* EuH2 (P63/mmc): ML-r2SCAN Pugh ratio (K/G) 1.56
* Ba3PdGe2O9 (P3): ML-r2SCAN Pugh ratio (K/G) 2.15
* In2 Mg3 Sc3 (P-6m2): ML-r2SCAN Pugh ratio (K/G) 1.85
* As2 Se3 Sn1 Y6 (C2/m): ML-r2SCAN Pugh ratio (K/G) 1.55